amorphous Ge32Sb68 by ML-r²SCAN with HSE06's shift (remark: a learned potential made the glass; this method failed a lab check) → estimated Tauc gap 0.27 eV
amorphous Ga57Ge15H28 by ML-r²SCAN with HSE06's shift (remark: a learned potential made the glass; this method failed a lab check) → estimated Tauc gap 1.19 eV
Se-As-Ge-S glass (25 at.% As, 20 at.% Ge and 10 at.% S, balance Se) by ML-r²SCAN with HSE06's shift (remark: a learned potential made the glass; this method failed a lab check) → estimated Tauc gap 1.54 eV
amorphous Sn85Co8Ga7 oxide by ML-r²SCAN with HSE06's shift (remark: a learned potential made the glass; this method failed a lab check) → estimated Tauc gap 2.26 eV
SiBLaON glass (27.7 at.% Si, 9 at.% B, 2.3 at.% La, 37.8 at.% O and 23.1 at.% N) by ML-r²SCAN with HSE06's shift (remark: a learned potential made the glass; this method failed a lab check) → estimated Tauc gap 5.22 eV
amorphous Si58Al32Y10 oxide by ML-r²SCAN with HSE06's shift (remark: a learned potential made the glass; this method failed a lab check) → estimated Tauc gap 6.56 eV
tungsten aluminum bismuth oxide glass (Al/(W+Al+Bi) = 0.23, Bi/(W+Al+Bi) = 0.05) by ML-r²SCAN with HSE06's shift (remark: a learned potential made the glass; this method failed a lab check) → estimated Tauc gap 4.15 eV
HfScON glass (32 at.% Hf, 4 at.% Sc, 52.6 at.% O and 11.5 at.% N) by ML-r²SCAN with HSE06's shift (remark: a learned potential made the glass; this method failed a lab check) → estimated Tauc gap 3.99 eV
tantalum aluminum boron germanium oxide glass (Al/(Ta+Al+B+Ge) = 0.23, B/(Ta+Al+B+Ge) = 0.19, Ge/(Ta+Al+B+Ge) = 0.1) by ML-r²SCAN with HSE06's shift (remark: a learned potential made the glass; this method failed a lab check) → estimated Tauc gap 4.94 eV
amorphous Al48B35Si17 oxide by ML-r²SCAN with HSE06's shift (remark: a learned potential made the glass; this method failed a lab check) → estimated Tauc gap 6.65 eV
Se-Sr-As glass (29 at.% Sr and 3 at.% As, balance Se) by ML-r²SCAN with HSE06's shift (remark: a learned potential made the glass; this method failed a lab check) → estimated Tauc gap 1.92 eV
tantalum zirconium hafnium oxide glass (Zr/(Ta+Zr+Hf) = 0.16, Hf/(Ta+Zr+Hf) = 0.09) by ML-r²SCAN with HSE06's shift (remark: a learned potential made the glass; this method failed a lab check) → estimated Tauc gap 4.71 eV